## Zn5Fe4Cu in P4/mmm
ML-DFT (r2SCAN) results
Re ε$_r$ at 633 nm wavelength: -5.9

## Mg$_4$Cu$_2$Rh$_3$Au$_{18}$ in Imm2
ML-DFT (r2SCAN) results
Re ε$_r$ at 633 nm wavelength: -9.7

## PdCu$_2$Zn$_4$ in I4/mmm
ML-DFT (r2SCAN) results
Re ε$_r$ at 633 nm wavelength: -16.7

## La$_8$YBe$_9$Au$_{12}$ in I4/mmm
ML-DFT (r2SCAN) results
Re ε$_r$ at 633 nm wavelength: -7.9

## Cu$_5$ZnAl$_4$ in P4/mmm
ML-DFT (r2SCAN) results
Re ε$_r$ at 633 nm wavelength: -15.9

## CuFeCoAl in F$\bar{4}$3m
ML-DFT (r2SCAN) results
Re ε$_r$ at 633 nm wavelength: -4.8

## Ti$_8$SbAs$_3$S$_4$ in Pm$\bar{3}$
ML-r2SCAN+rVV10 results
Re ε$_r$ at 633 nm wavelength: 0.5

## Sc14ZnSb7Pd14 in C2/m
ML-DFT (r2SCAN) results
Re ε$_r$ at 633 nm wavelength: 6.0

## Y$_3$Pt$_4$Ga$_7$ in C2/m
ML-DFT (r2SCAN) results
Re ε$_r$ at 633 nm wavelength: -8.2

## Ca$_2$IrAuP$_2$ in Pmc2$_1$
ML-DFT (r2SCAN) results
Re ε$_r$ at 633 nm wavelength: 9.8

## BaCMgSb$_2$ in P2$_1$/m
ML-r2SCAN+rVV10 results
Re ε$_r$ at 633 nm wavelength: 9.2

## IrRuO4 in Cmmm
ML-DFT (r2SCAN) results
Re ε$_r$ at 633 nm wavelength: 0.3

## Sc$_3$Ga$_2$Mg$_3$ in Pm
ML-DFT (r2SCAN) results
Re ε$_r$ at 633 nm wavelength: -3.3

## La$_2$Co$_2$Ge in C2/c
ML-DFT (r2SCAN) results
Re ε$_r$ at 633 nm wavelength: 1.4

## Ba2InAl7 in P-4m2
ML-DFT (r2SCAN) results
Re ε$_r$ at 633 nm wavelength: 3.9

## Mg$_2$Cu$_2$Ga in Immm
ML-DFT (r2SCAN) results
Re ε$_r$ at 633 nm wavelength: -13.1

## Sc$_2$In$_8$Tc$_2$W$_2$N in Pm
ML-DFT (r2SCAN) results
Re ε$_r$ at 633 nm wavelength: 4.6

## CoZr3N in Cmcm
ML-DFT (r2SCAN) results
Re ε$_r$ at 633 nm wavelength: -0.1

## EuCu4P3 in P4/mmm
ML-DFT (r2SCAN) results
Re ε$_r$ at 633 nm wavelength: 5.8

## Sr4InP in P4/mmm
ML-DFT (r2SCAN) results
Re ε$_r$ at 633 nm wavelength: 4.5

## LaCuGe3 in Cmmm
ML-DFT (r2SCAN) results
Re ε$_r$ at 633 nm wavelength: -1.8

## Y$_3$Ir$_2$Bi$_7$ in Cmcm
ML-DFT (r2SCAN) results
Re ε$_r$ at 633 nm wavelength: 1.1

## Ni$_2$SnGa$_5$ in Cmcm
ML-DFT (r2SCAN) results
Re ε$_r$ at 633 nm wavelength: -12.3

## Zn$_2$ZrPt$_3$Ga$_4$ in P$\bar{4}$m2
ML-DFT (r2SCAN) results
Re ε$_r$ at 633 nm wavelength: -3.7

## Ta$_3$W$_2$Ir in P4/mmm
ML-DFT (r2SCAN) results
Re ε$_r$ at 633 nm wavelength: -3.9

## Y$_6$InPt$_2$ in Immm
ML-DFT (r2SCAN) results
Re ε$_r$ at 633 nm wavelength: -2.8

## Sn$_3$RuGa$_3$Si$_2$ in P$\bar{6}$m2
ML-DFT (r2SCAN) results
Re ε$_r$ at 633 nm wavelength: -6.9

## Ba2Pt3AuZn4 in P-4m2
ML-DFT (r2SCAN) results
Re ε$_r$ at 633 nm wavelength: -6.7

## Sc6Mg2O in Fm-3m
ML-DFT (r2SCAN) results
Re ε$_r$ at 633 nm wavelength: -5.4

## Sr$_2$Cu$_3$Ga$_4$Al in P$\bar{4}$m2
ML-DFT (r2SCAN) results
Re ε$_r$ at 633 nm wavelength: -9.1

## PtRuAl$_4$Ge$_2$ in P4/mmm
ML-DFT (r2SCAN) results
Re ε$_r$ at 633 nm wavelength: -1.2

## Cs$_3$K$_3$Zn$_4$Au$_8$ in C2/m
ML-DFT (r2SCAN) results
Re ε$_r$ at 633 nm wavelength: -2.2